Machine-learned estimates follow: all values approximate what the named method would give, and none is a calculation or measurement. Some random noise has been added.

Checked the surrogate HSE06 neutral-pair binding energy (positive when the pair is more stable than its separate neutral parts) for an added Cl atom on top of the layer in the first coordination shell of a vacancy on the W sublattice in monolayer WSe2 and got 0.4 eV.
We report the surrogate HSE06 binding energy (neutral pair relative to its separate neutral parts, positive if bound) for one Cu atom in place of a host Si atom and the B_i defect in adjacent positions in the SiGe, ordered as zinc blende (the real alloy is random) lattice as about 2.0 eV.
If you need the energy of segregation (dopant at the optimal interface site minus dopant in the semiconductor) for Lu on Si(111) with the P_Si substitutional defect at the interface (remark: an idealized interface), surrogate r2SCAN gives about -1.3 eV.
Evaluating the defect binding energy (pair and separate parts all uncharged, positive means bound) for an adsorbed B atom and an extra Li atom on the monolayer side by side in monolayer MoSe2 with surrogate HSE06 gives 1.16 eV.
This section concerns a single F atom replacing O and the S_i defect on neighbouring sites in hexagonal La2O3, whose pair binding strength (energy by which the neutral pair lies below its separate neutral constituents) in surrogate HSE06 is about 3.4 eV.
For an overlayer of CuAu(101) on Zr-ended aluminium diboride-type ZrB2(0001) with F at a coverage of 0.58 ML at the buried interface (remark: not checked against measurements), we find the surrogate r2SCAN relaxed adhesion energy (work per area to split the interface, minimized over which surface keeps the impurity) to be 0.1 J/m2.
The surrogate HSE06 value of the pair binding energy for one O atom in place of a host N atom adjacent to the Zr_i defect in β-Si3N4 (remark: all defects neutral) is 0.6 eV.
Modelling NiAl(110) on N-ended tungsten carbide-type TaN(10-12) with 7.3e14 atoms/cm² of Cl where the two meet (remark: this method has passed no lab check, and failed one on pairs that react) with surrogate r2SCAN+rVV10, one finds that the relaxed work of separation (impurity left on the energetically preferred surface) is 0.7 J/m2.
Density functional theory with surrogate r2SCAN puts the segregation energy (minimum dopant energy over interface sites minus its energy within the semiconductor) for the C_i defect at the boundary between Si(001) and a film of Pt3Pb (relaxed from COD 1523554) (remark: an idealized interface) at -1.6 eV.
According to surrogate r2SCAN+rVV10, the relaxed work of separation for the Ag(111)/Nb2O5(111) (B-type pentoxide structure) stack with 3/4 ML of C between the layers (remark: this method failed a lab check: a work of adhesion's change between two substrates) equals 0.2 J/m2.
The relaxed adhesion energy (work per area to split the interface, minimized over which surface keeps the impurity) that surrogate r2SCAN+rVV10 assigns to Mo(110) in contact with ε-TaN-type TaN(11-20) across an interface containing an amount of O equivalent to 2/3 ML (remark: this method has passed no lab check, and failed one on pairs that react) is about 0.8 J/m².
Surrogate HSE06 binding energy (cost of moving the two defects far apart, all species neutral) for the As-on-O substitution as a nearest neighbour of Ru substituting for Ce in fluorite CeO2: 3.7 eV.
This section concerns a single Be atom replacing Si at the boundary between Si(001) and a film of amorphous Ta0.7La0.3O2.2 (remark: an idealized interface; a learned potential made the glass), whose interfacial segregation energy in surrogate r2SCAN is about -1.3 eV.
